# Values estimated by a neural network for materials that may not exist

[ML-r²SCAN] CaSn(BO3)2 (Cmmm): orientation-averaged linear expansion coefficient α(300 K) = 5.3 ppm/°C
[ML-r²SCAN+rVV10, quasi-harmonic to first order] CdCa₂GeTe₄ (I-4): average linear CTE at 300 K (r2SCAN) = 8.8 ppm/°C
[ML-r²SCAN, quasi-harmonic to first order] FeB (Pnma): average linear CTE at 300 K (r2SCAN) = 7.5 ppm/°C
[ML-r²SCAN, quasi-harmonic to first order] Ra4Re6O19 (I23): average linear CTE at 300 K (r2SCAN) = 5.2 ppm/°C
[ML-r²SCAN, quasi-harmonic to first order] Pa₂ThMgO₈ (C2): average linear CTE at 300 K (r2SCAN) = 9.7 ppm/°C
[ML-r²SCAN] Ga₃AuCu₄La₂ (P-4m2): orientation-averaged linear expansion coefficient α(300 K) = 14.9 ppm/°C
[ML-r²SCAN, quasi-harmonic to first order] Zn₂Sr₃O₅ (Cmcm): average linear CTE at 300 K (r2SCAN) = 12.5 ppm/°C
[ML-r²SCAN] LaZn9CrB (Cmcm): orientation-averaged linear expansion coefficient α(300 K) = 17.5 ppm/°C
[ML-r²SCAN] Fe₂YB₂C (I4/mmm): orientation-averaged linear expansion coefficient α(300 K) = 7.1 ppm/°C
[ML-r²SCAN, quasi-harmonic to first order] Al₃Be₂BO₈ (Pnma): average linear CTE at 300 K (r2SCAN) = 5.1 ppm/°C
[ML-r²SCAN, quasi-harmonic to first order] ScB3Se6 (P-31c): average linear CTE at 300 K (r2SCAN) = 13.7 ppm/°C
[ML-r²SCAN] BiLa₃S₆ (Pmn2₁): orientation-averaged linear expansion coefficient α(300 K) = 12.0 ppm/°C
[ML-r²SCAN, quasi-harmonic to first order] Mo6PdNi (Pm-3): average linear CTE at 300 K (r2SCAN) = 6.7 ppm/°C
[ML-r²SCAN, quasi-harmonic to first order] CdSb₂O₆ (P-31m): average linear CTE at 300 K (r2SCAN) = 6.8 ppm/°C
[ML-r²SCAN+U] CrAl₂Li₂O₅ (C2/m): orientation-averaged linear expansion coefficient α(300 K) = 12.3 ppm/°C
[ML-r²SCAN, quasi-harmonic to first order] Pb₂Ba₃O₇ (P2/c): average linear CTE at 300 K (r2SCAN) = 11.6 ppm/°C
[ML-r²SCAN, quasi-harmonic to first order] AgCd₄BeIO₉ (Pmn2₁): average linear CTE at 300 K (r2SCAN) = 8.4 ppm/°C
[ML-r²SCAN, quasi-harmonic to first order] Ta3NbTl4O16 (P212121): average linear CTE at 300 K (r2SCAN) = 6.3 ppm/°C
[ML-r²SCAN, quasi-harmonic to first order] Tb3HfS6 (Pnnm): average linear CTE at 300 K (r2SCAN) = 11.2 ppm/°C
[ML-r²SCAN, quasi-harmonic to first order] Sc₂Cr₃GePt₃ (R-3m): average linear CTE at 300 K (r2SCAN) = 11.4 ppm/°C
[ML-r²SCAN] titanium(IV) carbide (TiC) (Fm-3m): orientation-averaged linear expansion coefficient α(300 K) = 6.0 ppm/°C
[ML-r²SCAN, quasi-harmonic to first order] CuNi₃ (R-3m): average linear CTE at 300 K (r2SCAN) = 12.0 ppm/°C
[ML-r²SCAN, quasi-harmonic to first order] RuTl₂TaLa₂O₁₁ (P6₃/m): average linear CTE at 300 K (r2SCAN) = 6.4 ppm/°C
[ML-r²SCAN, quasi-harmonic to first order] TaIr4Ge (Cm): average linear CTE at 300 K (r2SCAN) = 6.8 ppm/°C